formula	space group	functional	estimated bandgap energy [eV]
NaGeON	#29	ML-DFT-HSE06	4.30
CrZr3CaRbF18	#167	ML-DFT-HSE06	5.98
C8H20F4O4Se	#4	ML-DFT-HSE06	6.62
HfBa2F8	#62	ML-DFT-HSE06	9.31
CaCuF4	Pnc2	ML-DFT-HSE06	4.78
Ni5O12	#10	ML-DFT-HSE06	0.09
Mg4CuP2O10	#5	ML-DFT-HSE06	3.61
Al2CuS3I	#1	ML-DFT-HSE06	3.45